crystal & space group & case & functional & enthalpy of solution from the pure element [eV] \\
\hline
Ga & Fm-3m, cubic & Sn as a dilute alloying solute & ML-r2SCAN meta-GGA & 0.76 \\